Output of a DFT surrogate for real and hypothetical materials (not first-principles results):

With ML-RPBE, we obtain for the (211) surface of Pr3Fe4Zn4 (I-43m) a H adsorption energy (RPBE) of -0.7 eV.
With ML-BEEF-vdW, on RPBE's structures, we obtain for a (20-21) slab of Bi2FeGaO6 (No. 156) an energy of adsorption Ead of hydrogen at the BEEF-vdW level of -0.5 eV.